Estimates from a network trained on simulations for real and hypothetical materials (not calculations)

At the ML-r²SCAN level, ZrPdSc6 (P4/mmm) shows an intensity reflection coefficient at 550 nm of 51.9 %.
At the ML-r²SCAN level, Sc3CuB5 (P-62m) shows an intensity reflection coefficient at 550 nm of 42.2 %.
At the ML-r²SCAN level, Sn3Ni2Ga7 (Cmmm) shows an intensity reflection coefficient at 550 nm of 72.8 %.
According to ML-r²SCAN, Y4InAl3 (P4/mmm) has an intensity reflection coefficient at 550 nm of 61.2 %.